Estimated by a model fitted to DFT

ML-estimated HSE06 gives the Si<sub>O</sub>–Cu<sub>Zn</sub> pair in ZnO (zinc(II) oxide) (remark: shallow levels aren't counted) a (+3/+2) defect level above the top of the valence band of 0.54 eV. estimated HSE06 gives the Va<sub>Ce</sub>–Be<sub>Ce</sub> pair in ceria (cerium(IV) oxide) (space group Fm-3m) (remark: shallow levels aren't counted) a (−4/−6) defect level above the top of the valence band of 2.1 eV. ML-predicted HSE06 predicts that the F<sub>i</sub>–Sn<sub>Zr</sub> pair in m-zirconium oxide has a binding energy of the complex (Sn<sub>Zr</sub>′′ + F<sub>i</sub>′ -> (Sn<sub>Zr</sub>-F<sub>i</sub>)′′′, energy released on pairing) of 0.04 eV. surrogate HSE06 predicts that Al on Si's site next to interstitial Li in alpha-quartz SiO2 (space group P3221) has a binding energy of the complex (neutral pair from neutral constituents, energy released on pairing) of 7.39 eV. ML-estimated HSE06 predicts that Fe<sub>i</sub> migration in Ge (germanium) (triply positive) has a migration barrier of 0.71 eV. ML-predicted HSE06 predicts that the Ga<sub>O</sub>–F<sub>O</sub> pair in cubic scandium(III) oxide has a binding energy of the complex (F<sub>O</sub><sup>•</sup> + Ga<sub>O</sub>′′′ -> (F<sub>O</sub>-Ga<sub>O</sub>)′′, energy released on pairing) of 1.45 eV. ML-estimated HSE06 gives the Va<sub>Al</sub>–C<sub>O</sub> pair in sapphire (aluminium oxide) (remark: shallow levels aren't counted) a (−1/−3) defect level above the top of the valence band of 4.65 eV. estimated r²SCAN predicts that Cu<sub>i</sub> migration in bulk 2H-tungsten disulphide (doubly positive) has a migration barrier of 0.61 eV. ML-HSE06 gives the Sn<sub>Cu</sub>–F<sub>O</sub> pair in cubic Cu<sub>2</sub>O (dicopper oxide) (space group Pn-3m) a binding energy of the complex (F<sub>O</sub>′ + Sn<sub>Cu</sub><sup>•</sup> -> (F<sub>O</sub>-Sn<sub>Cu</sub>)<sup>×</sup>, energy released on pairing) of 1.39 eV. estimated HSE06 gives the Va<sub>Hf</sub>–K<sub>Hf</sub> pair in ferroelectric orthorhombic hafnium dioxide a binding energy of the complex (K<sub>Hf</sub>′′′ + Va<sub>Hf</sub>′′ -> (K<sub>Hf</sub>-Va<sub>Hf</sub>)′′′′′, energy released on pairing) of 0.75 eV. ML-estimated r²SCAN predicts that vanadium migration by the interstitial mechanism in SiC (space group F-43m) (3C, charge +3) has a migration barrier of 2.91 eV. ML-predicted HSE06 gives the Mn<sub>i</sub>–Sn<sub>La</sub> pair in rhombohedral lanthanum aluminum oxide (space group R-3c) a binding energy of the complex (Sn<sub>La</sub><sup>•</sup> + Mn<sub>i</sub><sup>••</sup> -> (Sn<sub>La</sub>-Mn<sub>i</sub>)<sup>•••</sup>, energy released on pairing) of 0.45 eV.